A fitted model's guesses (not calculations):

Q: What does ML-r2SCAN with HSE06 band edges give for Zr2Cu in contact with AlGaSb2 (001) (remark: this method failed a lab check)?
A: The electron Schottky barrier is 0.4 eV.

Task: estimate the ML-HSE06 result for Bi2Er3AsSe3S [P4/n] (remark: 4f levels left out).
Answer: predicted electronic band gap 0.0 eV

Q: What does ML-r2SCAN give for AlLa3Te6 [Cmc21]?
A: The predicted electronic band gap is 1.5 eV.

Task: estimate the ML-r2SCAN+rVV10 with HSE06 band edges result for monolayer HfS2 on Ga(010) (remark: this method failed a lab check).
Answer: electron Schottky barrier 0.3 eV

Task: estimate the ML-r2SCAN with hybrid band edges result for InTmO3 in contact with GaN (remark: a learned potential made the glass; this method failed a lab check; 4f levels left out).
Answer: conduction band offset of InTmO3 with respect to GaN -0.6 eV

Task: estimate the ML-r2SCAN with hybrid band edges result for Si2Ta2O9 in contact with Ge (remark: a learned potential made the glass; this method failed a lab check).
Answer: conduction band offset of Si2Ta2O9 with respect to Ge 2.2 eV

Task: estimate the ML-r2SCAN+rVV10 result for the Li2SiO3 (100) (lithium metasilicate type)/NiAl (110) interface (remark: this method failed a lab check).
Answer: work of separation 0.5 J/m2

Q: What does ML-r2SCAN+rVV10 with HSE06 band edges give for Au (100) (Fm-3m) deposited on NaCl (110) (Fm-3m) (remark: this method failed a lab check)?
A: The electron Schottky barrier is 3.2 eV.

Task: estimate the ML-r2SCAN result for a crystalline TaCrN2/ZrO2 stack (remark: a learned potential made the glass).
Answer: W_sep (unrelaxed) 2.5 J/m2

Q: What does ML-r2SCAN give for Ag6Al3Y2La2Ge3 [P4mm]?
A: The plasma energy is 3.4 eV.

Task: estimate the ML-r2SCAN result for Ni30Zn8MnHf [P4/mmm].
Answer: shear modulus 87 GPa

Q: What does ML-r2SCAN give for HfCaAs4 [I-4m2]?
A: The resistivity ρ at 300 K is 32 μΩ cm.